amorphous Al-Ge-B-O (cation ratio Al:Ge:B = 62:25:13) by ML-r2SCAN (remark: a learned potential made the glass) -> ε(0) 8.0
amorphous antimony-tellurium-selenium (16 at.% Sb, 9 at.% Te and 75 at.% Se) by ML-r2SCAN (remark: a learned potential made the glass) -> ε(0) 18.1